# ML estimates for materials that may not exist

La2Ni3 on AlP(001); ML-DFT (r2SCAN); specific interfacial energy -1.15 J m⁻²